Surrogate-model predictions

## CuAu(110) [P4/mmm] on YB6(110) [Pm-3m]
estimated r2SCAN+rVV10 results
work of separation: 2.42 J/m2

## P-3m1 PdTe2(0001) on R-3 MgPSe3(0001)
estimated r2SCAN+rVV10 results
remark: this method failed a lab check: work of separation
work of separation: 0.24 J/m2

## ZrSi2(001) [Cmcm] on Zn2PN3(100) [Cmc21]
estimated r2SCAN+rVV10 results
remark: this method failed a lab check: work of separation
work of separation: 1.71 J/m2

## NbB2(10-11) [P6/mmm] on LaMg(100) [Pm-3m]
estimated r2SCAN+rVV10 results
work of separation: 2.56 J/m2